Estimates, from a fitted model

For each compound: ML-estimated melting point [K]; ML-estimated volume modulus [GPa]
AlTlTe2 is 1146, 23
Ca3Sn3Au8 (Pnnm) is 1103, 80
Ga2V6Se6 is 1454, 68
Tl2Se3 is 645, 22
HgCa2F6 is 1261, 90
CeRe2 is 2162, 180
Se0.18Te0.82 is 667, 20
Na3NdI6 is 797, 13